Surrogate-model predictions

formula  space group  system  functional  migration barrier [eV]
Y3Al5O12  Ia-3d  N migration by the interstitial mechanism, garnet, charge +1  ML-HSE06  1.89
TiO2  P42/mnm  Ge migration by the interstitial mechanism, rutile, charge +2  estimated HSE06  0.81
rutile SnO2  -  Fe–vacancy pair moving on the Sn sublattice, neutral  ML-estimated HSE06  3.24
monoclinic ZrO2  -  As–vacancy pair moving on the O sublattice, -1 charge state  surrogate HSE06  3.02
Cu2O  Pn-3m  Fe migration by the interstitial mechanism, cuprite, charge +1  surrogate r2SCAN  0.51
zincblende ZnSe  -  migration of the Ti interstitial, +1 charge state  estimated r2SCAN  1.01
zincblende GaP  -  O–vacancy pair moving on the P sublattice, neutral  ML-estimated r2SCAN  2.61
θ-Al2O3  -  C–vacancy pair moving on the O sublattice, +2 charge state  surrogate HSE06  2.78
hexagonal La2O3  -  migration of the Re interstitial, +3 charge state  surrogate r2SCAN  1.99
ZnTe  F-43m  C migration by the vacancy mechanism, zinc-blende, on Te's site, paired with a vacancy of Te, charge -2  ML-estimated r2SCAN  2.13
wurtzite AlN  -  migration of the Ru interstitial, neutral  ML-predicted r2SCAN  1.77
α-quartz GeO2  -  migration of the As interstitial, +1 charge state  ML-r2SCAN  1.09
SnO  P4/nmm  C migration by the vacancy mechanism, tetragonal, on O's site, paired with a vacancy of O, charge 0  ML-HSE06  1.57
diamond-cubic C  -  migration of the Mg interstitial, neutral  ML-HSE06  1.95
bixbyite Y2O3  -  migration of the As interstitial, +1 charge state  surrogate HSE06  1.2
ZnO  P63mc  In migration by the interstitial mechanism, wurtzite, charge +3  surrogate HSE06  1.13
zincblende InP  -  migration of the vanadium interstitial, +4 charge state  ML-HSE06  1.98
rocksalt ZrN  -  Be–vacancy pair moving on the Zr sublattice  ML-estimated r2SCAN  2.99
zincblende BAs  -  migration of the Pd interstitial, +1 charge state  ML-predicted r2SCAN  1.04
SiC  F-43m  As migration by the vacancy mechanism, 3C, on C's site, paired with a vacancy of C, charge +1  ML-estimated r2SCAN  5.7
orthorhombic Si2N2O  -  migration of the Mn interstitial, +2 charge state  ML-r2SCAN  0.42
β-Ga2O3  -  Ni–vacancy pair moving on the Ga sublattice, -3 charge state  ML-estimated r2SCAN  1.86
fluorite-type NiSi2  -  Cd–vacancy pair moving on the Si sublattice  surrogate r2SCAN  1.81
TiC  Fm-3m  Cr migration by the vacancy mechanism, rock-salt, on C's site, paired with a vacancy of C  ML-r2SCAN  4.57